Machine-learning estimates, not calculations

With surrogate r2SCAN+rVV10, we obtain for cubic MgSe(100) on a cubic Mg<sub>3</sub>NF<sub>3</sub>(100) substrate a work of separation of 0.5 J/m². With surrogate r2SCAN+rVV10, we obtain for hexagonal TaS<sub>2</sub>(0001) on a tetragonal Zr<sub>3</sub>GeO<sub>8</sub>(101) substrate (remark: this method failed a lab check: work of separation) a work of separation of 0.5 J/m². With surrogate r2SCAN+rVV10, we obtain for a Rh(111) coating on NbSi<sub>2</sub>(11−21) (C40 type) (remark: this method has passed no lab check, and failed one on pairs that react) a work of separation of 5.2 J/m². Calculations on cubic TmAu(100) on a rhombohedral AlF<sub>3</sub>(01-12) substrate with surrogate r2SCAN+rVV10 (remark: this method failed a lab check: work of separation) yield a work of separation of 1.4 J/m². With surrogate r2SCAN+rVV10, we obtain for cubic Ir(111) on a β-CdUO<sub>4</sub>(010) substrate (remark: this method failed a lab check: work of separation) a work of separation of 1.3 J/m². Calculations on cubic GaSb(110) on a monoclinic PbTi<sub>3</sub>O<sub>7</sub>(100) substrate with surrogate r2SCAN+rVV10 yield a work of separation of 0.4 J/m². With surrogate r2SCAN+rVV10, we obtain for a Ba(110) coating on VC(001) (rock salt type) (remark: this method has passed no lab check, and failed one on pairs that react) a work of separation of 1.6 J/m². Calculations on fcc Pt(110) on a cubic Mo<sub>3</sub>Si(110) substrate with surrogate r2SCAN+rVV10 yield a work of separation of 6.2 J/m². With surrogate r2SCAN+rVV10, we obtain for R-3m KPrS2(10-14) on P-3m1 BaMg2Bi2(0001) a work of separation of 0.7 J/m². With surrogate r2SCAN+rVV10, we obtain for rhombohedral Ni<sub>3</sub>S<sub>2</sub>(10-11) on a cubic GaP(100) substrate (remark: this method failed a lab check: work of separation) a work of separation of 1.3 J/m². Calculations on I4/mmm Mn2Au(110) on I4/mmm NbPd3(112) with surrogate r2SCAN+rVV10 yield a work of separation of 3.4 J/m². With surrogate r2SCAN+rVV10, we obtain for a Ga(010) coating on YSi(010) (CrB type) (remark: this method has passed no lab check, and failed one on pairs that react) a work of separation of 1.9 J/m². With surrogate r2SCAN+rVV10, we obtain for B2 ErMg(110) on a monoclinic Ta<sub>6</sub>S(10-1) substrate a work of separation of 2.8 J/m². With surrogate r2SCAN+rVV10, we obtain for trigonal ZrTe<sub>2</sub>(0001) on a γ′-Cu<sub>3</sub>Al(100) substrate a work of separation of 0.9 J/m². Calculations on Fm-3m NaBr(100) on P4/nmm LaOF(100) with surrogate r2SCAN+rVV10 yield a work of separation of 0.4 J/m². Calculations on cubic TmAu(110) on an orthorhombic LaInO<sub>3</sub>(100) substrate with surrogate r2SCAN+rVV10 (remark: this method failed a lab check: work of separation) yield a work of separation of 2.3 J/m².